Estimated by a model fitted to DFT

[ML-r²SCAN] HfO2 (space group Pca21), Mn migration by the interstitial mechanism, polar orthorhombic, charge +1: migration barrier = 2.35 eV
[ML-predicted r²SCAN] trigonal germanium dioxide (space group P3₁21, no. 152), Crᵢ migration, α-quartz, 4+ charge state: migration barrier = 1.1 eV
[ML-predicted r²SCAN] SiC (space group P63mc), Cu migration by the vacancy mechanism, 4H, on Si's site, paired with a vacancy of Si, charge +1: migration barrier = 4.12 eV
[ML-r²SCAN] tetragonal hafnium silicate (space group I4₁/amd, no. 141), V_O-mediated Cl_O diffusion, zircon-type, 1- charge state: migration barrier = 4.35 eV